Estimated by a model fitted to DFT

diamond-cubic Ge (#227), K-Sb pair (K_i–Sb_Ge) by ML-predicted hybrid DFT (HSE06) → complex binding energy for (Sb_Ge–K_i)^× from Sb_Ge^• + K_i^• + 2 e⁻ (positive means attraction) -0.07 eV
rock salt MgO, Cu-Al pair (Cu_i–Al_Mg) by surrogate hybrid DFT (HSE06) → complex binding energy for (Al_Mg–Cu_i)^× from Al_Mg^• + Cu_i′ (positive means attraction) 0.95 eV
4H-SiC, H-Y pair (H_i–Y_C) by ML-hybrid DFT (HSE06) → complex binding energy for Fermi energy at mid-gap (positive means attraction) 1.85 eV
zinc blende ZnS, vacancy-O pair (V_Zn–O_S) by ML-predicted hybrid DFT (HSE06) → complex binding energy for (O_S–V_Zn)^• from O_S^× + V_Zn^• (positive means attraction) 0.89 eV